compound  space group  system  method  surface energy [J/m²]
lanthanum aluminum zirconium oxide (La$_7$Al$_8$ZrO$_{24}$)  R32  (11$\bar{2}$6)-oriented surface  ML-r2SCAN  1.55
Zr$_4$IrSb$_3$Au$_4$(010) surface  Amm2  -  ML-LDA  1.38
CrCo$_2$Mo$_2$Ir$_3$Rh$_8$(11$\bar{1}$) surface  Cm  -  ML-r2SCAN  2.68
SrCaCd2O4  R-3m  (0001) surface  ML-r2SCAN  1.00
manganese silicide (Mn$_3$Si$_4$)  I4/mmm  (411)-oriented surface  ML-PBEsol  2.13
HfRhCo  Imma  (103) surface  ML-r2SCAN  2.36
TmCa$_2$Hg$_3$ intermetallic  P$\bar{3}$m1  (0001)-oriented surface  ML-LDA  0.96
RhIn intermetallic  P6$_3$/mmc  (10$\bar{1}$0)-oriented surface  ML-r2SCAN  1.22